Surrogate-model predictions

[ML-r2SCAN+rVV10] SrSn(111) on a Nb(100) substrate: interfacial work of separation = 2.4 J m⁻²
[ML-r2SCAN+rVV10] MoP₂(010) on a WSi₂(001) substrate: interfacial work of separation = 2.2 J m⁻²
[ML-r2SCAN+rVV10] TaSe₃(001) on a KHoS₂(0001) substrate (remark: this method failed a lab check: work of separation): interfacial work of separation = 0.3 J m⁻²
[ML-r2SCAN+rVV10] NbAs(103) on a Ta₅B₆(010) substrate: interfacial work of separation = 2.9 J m⁻²
[ML-r2SCAN+rVV10] P42/mnm MoO2(101) on Pnnm PtGe2(010): interfacial work of separation = 1.6 J m⁻²
[ML-r2SCAN+rVV10] Sr₂GeSe₄(100) on a LiAlGe(110) substrate: interfacial work of separation = 0.7 J m⁻²
[ML-r2SCAN+rVV10] Hf₃Al₃C₅(0001) on a PbI₂(0001) substrate (remark: this method failed a lab check: work of separation): interfacial work of separation = 0.6 J m⁻²
[ML-r2SCAN+rVV10] NdS(100) on a BeSe(100) substrate (remark: this method failed a lab check: work of separation): interfacial work of separation = 1 J m⁻²
[ML-r2SCAN+rVV10] TiIr₃(111) on a V₃Ge(100) substrate: interfacial work of separation = 5.1 J m⁻²
[ML-r2SCAN+rVV10] Pnna BiNbO4(010) on I4/mcm Ba3SiO5(110): interfacial work of separation = 1.5 J m⁻²
[ML-r2SCAN+rVV10] CdSiAs₂(110) on a LaSeF(10-12) substrate: interfacial work of separation = 0.9 J m⁻²
[ML-r2SCAN+rVV10] V₃Si(100) on a triclinic HfZrO₄(001) [baddeleyite (001)] substrate (remark: this method failed a lab check: work of separation): interfacial work of separation = 2.2 J m⁻²
[ML-r2SCAN+rVV10] PtTe(0001) on a CaO(100) substrate (remark: this method failed a lab check: work of separation): interfacial work of separation = 0.6 J m⁻²
[ML-r2SCAN+rVV10] CuS₂(110) on a HfGeTe₄(010) substrate (remark: this method failed a lab check: work of separation): interfacial work of separation = 0.3 J m⁻²
[ML-r2SCAN+rVV10] Gd₂BiO₂(101) on a Co₂AlSi₂(0001) substrate: interfacial work of separation = 1.4 J m⁻²
[ML-r2SCAN+rVV10] Fm-3m Co2MnSn(110) on I4/mmm SrGa4(101): interfacial work of separation = 2.5 J m⁻²
[ML-r2SCAN+rVV10] XeF₄(10-2) on an YScO₃(100) substrate: interfacial work of separation = 2.1 J m⁻²
[ML-r2SCAN+rVV10] Hf(10-11) on a Hf₃Si₂(110) substrate: interfacial work of separation = 4.6 J m⁻²
[ML-r2SCAN+rVV10] In(110) on a TiAl₃(001) substrate: interfacial work of separation = 2.2 J m⁻²
[ML-r2SCAN+rVV10] ZrAl₃(101) on a Sr₂PdO₃(001) substrate (remark: this method failed a lab check: work of separation): interfacial work of separation = 1.6 J m⁻²
[ML-r2SCAN+rVV10] Cmcm ZrSi2(001) on P4/mbm Hf3Ge2(100): interfacial work of separation = 3.8 J m⁻²
[ML-r2SCAN+rVV10] ZrPtGe(001) on an In(110) substrate: interfacial work of separation = 2.2 J m⁻²
[ML-r2SCAN+rVV10] K(110)/NaF(110) interface (remark: this method failed a lab check: a work of adhesion's change between two substrates): interfacial work of separation = 0.4 J m⁻²
[ML-r2SCAN+rVV10] BaNb₇O₉(001) on a SrTl(110) substrate: interfacial work of separation = 1.4 J m⁻²
[ML-r2SCAN+rVV10] PtSn(10-10) on a BaAg₅(10-10) substrate: interfacial work of separation = 1.5 J m⁻²
[ML-r2SCAN+rVV10] P63/mmc Ta2GaC(0001) on Pm-3m CsPbF3(110) (remark: this method failed a lab check: work of separation): interfacial work of separation = 1.4 J m⁻²
[ML-r2SCAN+rVV10] TiAl(101)/Ta₂Si(112) interface (remark: this method has passed no lab check, and failed one on pairs that react): interfacial work of separation = 3.7 J m⁻²
[ML-r2SCAN+rVV10] Si(100) on a Sr₃P₄(110) substrate: interfacial work of separation = 1.5 J m⁻²
[ML-r2SCAN+rVV10] BaSnO₃(110) on an InS(100) substrate: interfacial work of separation = 0.6 J m⁻²
[ML-r2SCAN+rVV10] LiPd(10-10) on a WN(0001) substrate: interfacial work of separation = 4.2 J m⁻²
[ML-r2SCAN+rVV10] Ta(110)/Li₃PO₄(110) interface (remark: this method failed a lab check: a work of adhesion's change between two substrates): interfacial work of separation = 0.8 J m⁻²
[ML-r2SCAN+rVV10] Sn(101) on a NaI(110) substrate (remark: this method failed a lab check: work of separation): interfacial work of separation = 0.3 J m⁻²